{"formula": "ScZrCr", "sg": "Cmcm", "xc": "ML-r2SCAN meta-GGA", "solar absorptance of an opaque sample [%]": 44.6}
{"formula": "HgZnSb2", "sg": "P21/c", "xc": "ML-r2SCAN meta-GGA", "solar absorptance of an opaque sample [%]": 43.8}
{"formula": "Al3Cu5Si4Pt", "sg": "Immm", "xc": "ML-r2SCAN meta-GGA", "solar absorptance of an opaque sample [%]": 37.1}
{"formula": "Ba2PPd4Pt4", "sg": "Amm2", "xc": "ML-r2SCAN meta-GGA", "solar absorptance of an opaque sample [%]": 44.2}